Compound	Symmetry	Case	Theory	Remark	Result
tetragonal Ti4NbRh3	No. 123	-	ML-r2SCAN	-	elastic shear modulus 48 GPa
trigonal BiGaTeO6	No. 149	germanium replacing gallium (Ge_Ga)	ML-r²SCAN with HSE06 band edges	further charges may be stable	trap level E_t − E_v (+1/0) 2.9 eV
monoclinic SrZr2V4O11	No. 4	-	ML-r2SCAN	-	elastic shear modulus 84 GPa
trigonal Cs3NaMo2S8	No. 164	vacancy-mediated sulfur self-diffusion, ion charge: -2, path: the easiest	ML-r²SCAN+rVV10 on a learned potential's paths	-	migration energy ΔE_m 0.8 eV
arsenic-antimony-selenium glass (25 at.% As, 19 at.% Sb and 56 at.% Se)	-	-	an ML model of a learned potential	-	density 4.7 g/cm³
(116)-oriented chalcopyrite ZnSiSb2 surface	-	-	ML-PBEsol	-	specific surface energy 0.7 J m-2
Si28.4La8.4Ti1.5O40.1N21.6 glass	-	-	ML-r2SCAN	a learned potential made the glass	energy of formation -2.4 eV/atom
orthorhombic BaZnPdO3	No. 44	-	ML-HSE06	-	predicted E_g 2.2 eV